compound	symmetry	method	result
orthorhombic NbAs$_{2}$S$_{3}$N$_{3}$	Amm2, No. 38	ML-r2SCAN+rVV10	cohesive energy 4.25 eV/atom
orthorhombic Y$_{5}$P$_{2}$	Cmcm, No. 63	ML-DFT (PBEsol)	states at Fermi level 0.89 per eV per atom
orthorhombic PtRuNiW	Pmmm, No. 47	ML-DFT (r2SCAN)	Debye temperature 411 K
Na2NdYS4	R-3m	ML-r2SCAN and r2SCAN+rVV10	reflectance below the gap 0.140